Predictions of a model fitted to DFT for known or invented materials (not simulated directly).

Compound; Symmetry; Case; Functional; Result
CaSiO3 (010) surface; C2/c; from the bulk band edges; ML-HSE06 hybrid DFT; electron affinity 1.15 eV
Pt6GeSn; P4/mmm; -; ML-r2SCAN meta-GGA; universal anisotropy index 0.211